compound  space group  case  functional  remark  electron affinity (EA) [eV]
CaUTe3 (calcium uranium telluride)  Pnma, #62  (100) slab, from the bulk band edges  ML-r2SCAN+rVV10  -  4.81
Rb2Li2GeO4  P-1  (010) surface, from the bulk band edges  ML-DFT (r2SCAN)  -  -0.81
AgAlPtO4 (silver aluminum platinum oxide)  Imma, #74  (110) slab, from the bulk band edges  ML-hybrid DFT (HSE06)  -  3.65
CdLi2SiS4(120) surface  Pmn21, #31  from the bulk band edges  ML-hybrid DFT (HSE06)  -  2.82
Ca2ErBr7 (calcium erbium bromide)  P21/c, #14  (10-1) slab, from the bulk band edges  ML-hybrid DFT (HSE06)  4f levels left out  2.44
Cs2Sn2Se5  C2/c  (110) surface, from the bulk band edges  ML-r2SCAN+rVV10  -  3.18
SmVO4  Cmcm  (001) surface, from the bulk band edges  ML-hybrid DFT (HSE06)  4f levels left out  2.27
SrCu2(BO3)2  I-42m  (103) surface, from the bulk band edges  ML-DFT (r2SCAN)  -  3.45